{"compound": "Al3MnCa6Sr8", "space_group": "Pmn2_1, no. 31", "method": "ML-r2SCAN", "reflectivity for light of wavelength 633 nm [%]": 62.2}